# Surrogate-model predictions for real and hypothetical materials (not calculations)

## SrTlN3 (C2/m)
ML-r2SCAN and HSE06 results
refractive index: 2.7

## strontium calcium gold nitride (Sr7CaAu4N4) (P21, #4)
ML-r2SCAN and r2SCAN+rVV10 results
refractive index: 3.3

## KBiAs2S6 (P21, #4)
ML-r²SCAN results
refractive index: 2.5

## calcium copper fluoride (Ca2CuF6) (P42/mmc, #131)
ML-HSE results
refractive index: 1.46

## NaGaTeO5 (C2/c)
ML-HSE results
refractive index: 1.8

## Sr6Hf4Fe3N3O17 (I4/mmm)
ML-r2SCANh, of the electrons alone, at long wavelengths results
refractive index: 2.4

## thallium palladium bromide (Tl2PdBr6) (Amm2, #38)
ML-r2SCAN and r2SCAN+rVV10 results
refractive index: 2.5

## CaCr2SnO6 (Amm2)
ML-HSE results
refractive index: 2.0

## MnScCrO4 (P4/nmm)
ML-HSE results
refractive index: 2.1

## Si2OSeS2 (P-4n2, #118)
ML-r²SCAN results
refractive index: 2.0

## barium lanthanum yttrium sulfide (Ba3LaYS6) (Iba2, #45)
ML-HSE results
refractive index: 2.2

## La2TiN2Se2 (I4/mmm)
ML-HSE results
refractive index: 3.2

## Cs3MoReO8 (R3m)
ML-r2SCAN, of the electrons alone, at long wavelengths results
refractive index: 1.66

## Ga2GeO5 (P21, #4)
ML-HSE results
refractive index: 1.8

## gadolinium scandium aluminum oxide (Gd4Sc3AlO12) (P-1, #2)
ML-r2SCAN, of the electrons alone, at long wavelengths results
refractive index: 2.1

## Cd2Zn2TeS3 (C2, #5)
ML-r2SCANh, of the electrons alone, at long wavelengths results
refractive index: 2.4

## Pr2O2S (I4/mmm, #139)
ML-r²SCAN results
refractive index: 2.2

## Rb4Na6Zn5Mo15O40 (P21/m, #11)
ML-HSE results
refractive index: 2.3

## Ba6NbCu2TeO12 (C2/m)
ML-HSE results
refractive index: 2.1

## Ca2AgPS4 (Fmm2, #42)
ML-HSE results
refractive index: 2.4

## La4MnOSe6 (P63mc, #186)
ML-r2SCAN and HSE06 results
refractive index: 2.7

## sodium indium sulfide (NaInS2) (Fd-3m, #227)
ML-r2SCAN, of the electrons alone, at long wavelengths results
refractive index: 2.3

## Ba3In2CuGe4Te2O19 (P1)
ML-r2SCAN and HSE06 results
refractive index: 1.9

## CsOH (Cmc21, #36)
ML-r²SCAN results
refractive index: 1.65

## barium chromium tungsten oxide (BaCrW2O8) (P2/c, #13)
ML-r2SCAN+U and HSE06 results
refractive index: 2.1

## SrAlCrFe4O10 (R3, #146)
ML-r2SCAN+U and HSE06 results
refractive index: 2.2

## Cd4TeSe3 (P-43m, #215)
ML-r²SCAN results
refractive index: 2.6

## ZnGaF5 (P6522)
ML-HSE06, on the structure from r2SCAN+U, of the electrons alone, at long wavelengths results
refractive index: 1.46

## Cd2GeO4 (Cmcm, #63)
ML-r2SCAN0, of the electrons alone, at long wavelengths results
refractive index: 1.9

## manganese vanadium tantalum oxide (MnVTaO6) (Pbcn, #60)
ML-HSE06, on the structure from r2SCAN+U, of the electrons alone, at long wavelengths results
refractive index: 2.3

## Pb2Cu2RhF12 (Immm)
ML-HSE results
refractive index: 1.8

## Zn2InGaAs2S2 (Pm, #6)
ML-r2SCAN and r2SCAN+rVV10 results
refractive index: 2.8